Machine-learning estimates, not calculations

According to ML-estimated HSE, a pair made of the Mn interstitial and Te on a lattice site (Mn_i–Te_Si) in c-Si has a binding energy (positive if they attract) (Te_Si(+1) + Mn_i(+1) → Te_Si–Mn_i(+2)) of 0.26 eV. According to surrogate HSE, Zn on In's site next to a vacancy of In in bixbyite In2O3 (Ia-3) has a binding energy (positive if they attract) (Zn_In(-1) + v_In(0) → Zn_In–v_In(-1)) of 0.5 eV. According to ML-predicted HSE, a pair made of a Cu atom occupying an Al lattice site and a C atom occupying an Al lattice site (Cu_Al–C_Al) in corundum (Al2O3) has a binding energy (positive if they attract) (C_Al(+1) + Cu_Al(+1) → C_Al–Cu_Al(+2)) of 1.02 eV. At the ML-predicted HSE level, a pair made of a vanadium atom occupying a Si lattice site and a Be atom occupying a C lattice site in 4H-SiC (P63mc) shows a binding energy (positive if they attract) (between neutral defects) of 1.84 eV. At the estimated HSE level, a pair made of a Mg atom occupying a Zr lattice site and a Mg atom occupying a Si lattice site (Mg_Zr–Mg_Si) in zircon (ZrSiO4) (remark: shallow levels aren't counted) shows a transition level above valence band (0/-1) of 1.25 eV. According to estimated HSE, Cd on Ga's site next to Te on O's site in beta-Ga2O3 (C2/m) has a binding energy (positive if they attract) (Cd_Ga(+1) + Te_O(+4) → Cd_Ga–Te_O(+5)) of 2.55 eV. According to ML-estimated HSE, a pair made of a Na atom occupying a Ge lattice site and an Al atom occupying a Ge lattice site (Na_Ge–Al_Ge) in hexagonal GeO2 has a binding energy (positive if they attract) (between neutral defects) of 1.74 eV. According to ML-predicted HSE, a pair made of the F interstitial and a N vacancy (F_i–V_N) in wurtzite GaN has a binding energy (positive if they attract) (v_N(+1) + F_i(+1) → v_N–F_i(+2)) of 2.65 eV.